# Neural-network predictions for materials that may not exist (not simulated directly)

ML-r²SCAN run on Th14Mg21Zr3Zn29Cu [Pmmm] finished: modulus of rigidity (G) = 40.8 GPa
ML-r²SCAN run on ordered Mg0.75Zn0.25Sc2O4 [P-4m2] finished: modulus of rigidity (G) = 79 GPa
ML-r2SCAN+U run on ordered Ga0.5In0.5BO3 [R-3] finished: modulus of rigidity (G) = 95 GPa
ML-r²SCAN run on CaLaPt8 [R-3m] finished: modulus of rigidity (G) = 71 GPa
ML-r²SCAN run on PuCoMoO7 [P4mm] finished: modulus of rigidity (G) = 35.0 GPa
ML-r²SCAN run on TiPdB2 [Pnma] finished: modulus of rigidity (G) = 133 GPa
ML-r2SCAN+rVV10 run on Sr5Cd2Sb5F [Cmcm] finished: modulus of rigidity (G) = 25.6 GPa
ML-r²SCAN run on Mg3Mn2C5N10 [Cm] finished: modulus of rigidity (G) = 34.2 GPa
ML-r²SCAN run on BaBi6O4(PO4)4 [P-1] finished: modulus of rigidity (G) = 37.1 GPa
ML-r2SCAN+rVV10 run on C7H4SF2 [P21] finished: modulus of rigidity (G) = 5.1 GPa
ML-r2SCAN+U run on Ru16V7SiO40 [P-1] finished: modulus of rigidity (G) = 96 GPa
ML-r²SCAN run on Ca2Pt3Cd [Cm] finished: modulus of rigidity (G) = 38.0 GPa
ML-r²SCAN run on Mg2Hf5O12 [P1] finished: modulus of rigidity (G) = 88 GPa
ML-r2SCAN+rVV10 run on Bi3Se4 [P3m1] finished: modulus of rigidity (G) = 12.9 GPa
ML-r²SCAN run on Ta4PSe4 [I4/m] finished: modulus of rigidity (G) = 58 GPa
ML-r2SCAN+rVV10 run on LaKS2 [Pc] finished: modulus of rigidity (G) = 23.4 GPa